These calculated values have been blurred a little, so none is exact

[approximate HSE06] 4H-SiC, complex of interstitial oxygen and interstitial oxygen (remark: O_i–O_i(+2) can rearrange into a lower defect): binding energy (positive if they attract) (O_i(+1) + O_i(+1) → O_i–O_i(+2)) = 1.73 eV
[approximate HSE06] monoclinic HfO2 (P21/c), Sr on Hf's site next to Zr on Hf's site (remark: the host may rearrange around Sr_Hf–Zr_Hf(+2); the host may rearrange around Sr_Hf(+2)): binding energy when E_F lies at the host's own trapped hole's level = -0.51 eV